Estimates, from a fitted model

Columns: ML-estimated direct gap [electronvolts]; ML-estimated volume per atom [Å³/atom]; ML-estimated band gap [eV]
Se3Sn | 1.22 26 1.12
Cs2NaBiCl0.45I5.55 | 2.58 44 1.90
Rb2AgBiBr1.88I4.12 [Fm-3m] | 2.19 40 1.95
ZnSbW2N8 | 2.95 14.9 2.28
Sr3Tm3Ag3TeSe12 | 1.69 25 1.45
VNO | 1.92 11.3 1.30
Sn0.97In0.03S | 1.27 25 1.09
YIO | 4.51 24 4.64
Al2Fe3HgTe7 | 0.70 28 0.72
BaErCuSe3 | 2.17 25 1.99
Cs2AgBiBr2.04I3.96 | 2.15 41 2.03
Ta0.5Hf0.5P0.3O1.7 | 2.09 12.9 1.86
CsAg5S3 | 1.27 23 1.26
Rb2AuC2 [P-3m1] | 2.80 28 2.81
AlSe | 3.05 24 2.32
Ga0.33Bi1.67S3 | 1.47 25 1.19
K2Na2Cr3Ag3Te8 | 0.67 28 0.56
BaErAgSe3 | 2.37 26 2.12
Pb0.4Ba0.6Ti0.995Mn0.005O3 | 3.53 12.8 3.35
CdBi6Te4WO12 | 2.10 18.7 1.86
ZnGa4Sb4S [R3m] | 0.95 27 0.90
KRbCoS2 | 2.19 27 1.92
RbS3V | 1.64 26 1.29
ZnWSe4 | 1.42 24 1.13